Estimates only: a machine-learned model predicted what each named method would give, and no value below is a calculation or measurement. Some random noise has been added.

Based on ML-HSE06, the pair binding energy for neutral pair from neutral constituents (energy cost of separating the pair) for the Cd_Ge-Sc_Ge associate in zinc blende SiGe (ordered alloy phase) is estimated at 0.9 eV.
Within the ML-HSE06 approximation, the binding energy Eb (isolated defects minus complex) for neutral pair from neutral constituents for a pair made of a bismuth dopant on a nitrogen site and a lithium dopant on a boron site in h-BN (P63/mmc) takes the value 5.2 eV.
Applied to a single Al atom replacing Si at the buried interface of Cr₃Si-covered Si (001) (remark: an idealized interface), ML-r²SCAN gives the interface segregation energy (referenced to the dopant inside the semiconductor, negative if the best interface site attracts it) as -1.70 eV.
This section concerns substitutional Te complexed with an interstitial F atom in diamond-cubic Ge, whose binding energy for neutral defects (positive if bound) in ML-HSE06 is 1.68 eV.
[ML-r²SCAN+rVV10] The relaxed film-substrate work of separation for RuAl (110)/Re-ended ReB₂ (0001) (rhenium diboride structure) with 1.1e15 Al atoms per square centimetre between film and substrate (remark: this method has passed no lab check, and failed one on pairs that react) is 3.59 J/m2.
In this work, the work of separation after relaxation for the Sc (0001)-on-B-ended ZrB₂ (0001) (aluminium diboride structure) interface carrying O at a dose of 8.2e14 cm^-2 (remark: this method has passed no lab check, and failed one on pairs that react) at the ML-r²SCAN+rVV10 level is 7.19 J/m2.
Estimated pair binding energy (positive means attraction) for neutral pair from neutral constituents for a nearest-neighbor Fe_B–Si_As pair in zinc-blende BAs (ML-HSE06): 0.8 eV.
ML-r²SCAN relaxed film-substrate work of separation for the NiAl (110)/MgF₂ (110) (rutile structure) boundary decorated with Si at 0.71 monolayer coverage (remark: not checked against measurements): about 0.2 J/m2.
In ML-HSE06, the association energy (isolated defects minus complex) for neutral pair from neutral constituents associated with a defect pair of gold at an interstitial site and molybdenum at an interstitial site (Auᵢ–Moᵢ) in Si is 0.89 eV.
At the ML-r²SCAN level, the interfacial segregation energy for substitutional Sn located at the Si (001)/NiGe boundary (remark: an idealized interface) is -0.49 eV.
With exchange and correlation described by ML-HSE06, the binding energy (positive if they attract) (between neutral defects) for the Ta_W–Ru_W center in tungstenite (tungsten disulfide) (P63/mmc, #194) is 0.6 eV.
In the ML-HSE06 description of As on Si's site next to interstitial Au in α-quartz SiO2 (P3221), the association energy (isolated defects minus complex) for neutral defects is 4.2 eV.
